# Predictions of a model fitted to DFT for real and hypothetical materials (not calculations)

## Li2La2BiSbSe3S4 (P-1)
ML-r2SCAN and r2SCAN+rVV10 results
electronic part of the relative permittivity (εel): 8.3

## (01-18)-oriented rhombohedral BaTe2Bi2 surface (#166)
ML-r²SCAN results
surface energy γ: 0.26 J/m2

## monoclinic H4SbVO6 (#5)
ML-r2SCAN+U results
electron effective mass m*: 9.3 mₑ

## Sr2CuO2F2 (I4/mmm), O and Sr on each other's sites, charge: 0
ML-r2SCAN+U results
total energy change on exchanging the positions of two nearby atoms: 7.08 eV

## β-Al0.5Ga1.5O3–β-Al1.5In0.5O3 heterointerface, pseudomorphic on β-Al0.75Ga1.25O3(−201)
an ML model of a dielectric-dependent hybrid with spin–orbit coupling results
remark: this method failed a lab check
VBO (β-Al0.5Ga1.5O3 relative to β-Al1.5In0.5O3): -0.05 eV

## SrAcGaTiO6 (F-43m)
ML-r²SCAN results
K0: 190 GPa

## orthorhombic YRhZn (#62)
ML-r²SCAN results
intrinsic resistivity at 300 K: 25.2 uOhm cm

## Gd3Si5/Ge(111) metal-semiconductor junction
ML-r2SCAN with HSE06 band edges results
remark: this method failed a lab check; 4f levels left out
Ec − EF at the interface: 0.29 eV

## CuAu(101) bonded to rock salt-type KBr(001)
ML-r2SCAN+rVV10 with HSE06 band edges results
Ec − EF at the interface: 2.63 eV

## orthorhombic MoIr2 (#59)
ML-r²SCAN results
plasma frequency: 5.04 eV

## orthorhombic ordered Ge0.5Si0.5Se2 (#23)
ML-HSE06 results
estimated energy band gap: 2.14 eV

## orthorhombic Sr2LaCoO5 (#33)
ML-r2SCAN+U results
electron effective mass m*: 36 mₑ

## In0.0625Ga0.9375As–AlP heterointerface, pseudomorphic on In0.0625Ga0.9375P(001)
ML-HSE06 with spin–orbit coupling results
remark: this method failed a lab check
VBO (In0.0625Ga0.9375As relative to AlP): 1.36 eV

## (111)-oriented monoclinic NbNi4Al surface (#12)
ML-r²SCAN results
surface energy γ: 2.33 J/m2

## Ga dissolved in Pd at 850 K
ML-r²SCAN results
free energy change per solute atom on segregation from the bulk to grain boundaries: -0.25 eV

## (131)-oriented orthorhombic Zn7In8Rh8SnO32 surface (#42)
ML-r²SCAN results
surface energy γ: 1.33 J/m2